InNbO4(010) on CuInSe2(110) by ML-r2SCAN+rVV10 with HSE06 band edges => valence offset (film less substrate) -2.51 eV
F-43m BeSe(110) on R3m InSe(0001) by ML-r2SCAN+rVV10 with HSE06 band edges => valence offset (film less substrate) -0.76 eV